Estimated by a model fitted to DFT

Within ML-estimated HSE06, the Sb_C-Sc_Si pair in 4H-SiC (remark: shallow levels aren't counted) is found to have a transition level above valence band (+2/+1) of 0.3 eV.